Properties predicted by machine learning for known or invented materials (not calculations).

Q: What does ML-r²SCAN give for GaIrTh (space group P6̄2m)?
A: The enthalpy of formation is -0.97 eV atom⁻¹.

Task: estimate the ML-r2SCAN+U result for GeO₈PbSi₂ (space group P1̄).
Answer: enthalpy of formation -2.20 eV atom⁻¹